A fitted model's guesses for materials that may not exist (not first-principles results).

Q: What does ML-r²SCAN+rVV10 give for amorphous Ge9Te74S17 (remark: a learned potential made the glass)?
A: The density is 5.16 g/cm³.

Q: What does ML-r²SCAN+rVV10 give for amorphous In0.7Mg0.2K0.1O1.3 (remark: a learned potential made the glass)?
A: The density is 5.93 g/cm³.

Task: estimate the ML-r²SCAN+rVV10 result for amorphous Hf0.34Zr0.27Sc0.23Al0.16O1.805 (remark: a learned potential made the glass).
Answer: density 6.34 g/cm³

Task: estimate the ML-r²SCAN+rVV10 result for amorphous Au73La16B11 oxide (remark: a learned potential made the glass).
Answer: density 7.96 g/cm³

Task: estimate the ML-r2SCAN meta-GGA result for amorphous Co82P14Y4 (remark: a learned potential made the glass).
Answer: density 8.04 g/cm³

Q: What does ML-r²SCAN+rVV10 give for amorphous Hf0.38La0.33Al0.29O1.69 (remark: a learned potential made the glass)?
A: The density is 6.77 g/cm³.

Task: estimate the ML-r²SCAN+rVV10 result for amorphous Hf72Ti18Ni10 oxide (remark: a learned potential made the glass).
Answer: density 8.38 g/cm³

Task: estimate the ML-r²SCAN+rVV10 result for amorphous In56Hf44 oxide (remark: a learned potential made the glass).
Answer: density 8.05 g/cm³

Task: estimate the ML-r2SCAN meta-GGA result for amorphous Ta0.34Co0.25B0.41 (remark: a learned potential made the glass).
Answer: density 12.14 g/cm³

Task: estimate the ML-r²SCAN+rVV10 result for amorphous Ca0.68Sn0.18Ti0.14O1.32 (remark: a learned potential made the glass).
Answer: density 3.79 g/cm³

Q: What does ML-r²SCAN+rVV10 give for amorphous Mg55Hf45 oxide (remark: a learned potential made the glass)?
A: The density is 6.67 g/cm³.

Task: estimate the ML-r²SCAN+rVV10 result for amorphous Y0.31Ag0.13S0.56 (remark: a learned potential made the glass).
Answer: density 4.93 g/cm³

Task: estimate the ML-r2SCAN meta-GGA result for amorphous Co0.56Fe0.26Al0.09B0.09 (remark: a learned potential made the glass).
Answer: density 7.72 g/cm³

Task: estimate the ML-r²SCAN+rVV10 result for amorphous Zn78Sn15Al7 oxide (remark: a learned potential made the glass).
Answer: density 5.65 g/cm³

Q: What does ML-r²SCAN+rVV10 give for amorphous Ge0.22Se0.78 (remark: a learned potential made the glass)?
A: The density is 4.15 g/cm³.

Q: What does ML-r²SCAN+rVV10 give for amorphous Ti0.5Mg0.35Y0.15O1.575 (remark: a learned potential made the glass)?
A: The density is 3.95 g/cm³.

Q: What does ML-r²SCAN+rVV10 give for amorphous B19As18Te54S9 (remark: a learned potential made the glass)?
A: The density is 4.77 g/cm³.

Q: What does ML-r²SCAN+rVV10 give for amorphous Ti0.43Y0.37Zr0.2O1.815 (remark: a learned potential made the glass)?
A: The density is 4.80 g/cm³.

Task: estimate the ML-r²SCAN+rVV10 result for amorphous S85Al9Hf6 oxide (remark: a learned potential made the glass).
Answer: density 3.04 g/cm³

Q: What does ML-r²SCAN+rVV10 give for amorphous HfZrLuOxNy (Hf:Zr:Lu = 87:8:5, O:N = 50:50) (remark: a learned potential made the glass)?
A: The density is 9.75 g/cm³.

Task: estimate the ML-r²SCAN+rVV10 result for amorphous Zn45Ge42Co13 oxide (remark: a learned potential made the glass).
Answer: density 4.97 g/cm³

Q: What does ML-r²SCAN+rVV10 give for amorphous In78Hf22 oxide (remark: a learned potential made the glass)?
A: The density is 7.49 g/cm³.

Task: estimate the ML-r²SCAN+rVV10 result for amorphous P0.08Te0.52S0.4 (remark: a learned potential made the glass).
Answer: density 4.32 g/cm³

Task: estimate the ML-r²SCAN+rVV10 result for amorphous Al0.54Hf0.29B0.17O1.645 (remark: a learned potential made the glass).
Answer: density 5.29 g/cm³